Neural-network predictions (not simulated directly)

compound	theory	remark	work of separation [J/m²]
ruthenium aluminide (110) in contact with cubic perovskite-type strontium molybdate(IV) (110)	ML-r2SCAN+rVV10	this method failed a lab check	2.21
osmium(0001) in contact with trigonal boria-type boron oxide (01−11)	ML-r2SCAN+rVV10	this method failed a lab check	0.54
strontium(001) in contact with scheelite-type hafnium germanate (112)	ML-r2SCAN+rVV10	this method failed a lab check	2.30
Cu(001) on CaZrO3(001) (orthorhombic perovskite structure)	ML-r2SCAN+rVV10	this method failed a lab check	1.19
titanium nitride (001) in contact with M′-fergusonite-type yttrium tantalate (010)	ML-r2SCAN+rVV10	this method failed a lab check	0.75
indium(101) in contact with CrB-type tantalum monoboride (101)	ML-r2SCAN+rVV10	this method failed a lab check	2.32
Mg(0001) on Zr-ended CaZrO3(010) (orthorhombic perovskite structure)	ML-r2SCAN+rVV10	this method failed a lab check	0.90
CuZn(110) in contact with orthorhombic perovskite-type calcium titanate (100)	ML-r2SCAN+rVV10	this method failed a lab check	0.84
Rh(001) on N-ended Ta2N(11−21) (ε-Fe2N structure)	ML-r2SCAN+rVV10	this method failed a lab check	3.79
Ni(111) on MoB(112) (α-MoB structure)	ML-r2SCAN+rVV10	this method failed a lab check	4.51
Os(0001) on NbSi2(0001) (C40 structure)	ML-r2SCAN+rVV10	this method failed a lab check	5.35
thallium(0001) in contact with trigonal boria-type boron oxide (01−11)	ML-r2SCAN+rVV10	this method failed a lab check	0.23
Cu3Au(111) in contact with γ-LiAlO2-type lithium aluminate (100)	ML-r2SCAN+rVV10	this method failed a lab check	0.54
ruthenium aluminide (110) in contact with andalusite-type Al2SiO5(101)	ML-r2SCAN+rVV10	this method failed a lab check	0.93
rhodium(001) in contact with Si-terminated A15-type trivanadium silicide (111)	ML-r2SCAN+rVV10	this method failed a lab check	5.34
tin(100) in contact with rock salt-type strontium oxide (001)	ML-r2SCAN+rVV10	this method failed a lab check	0.67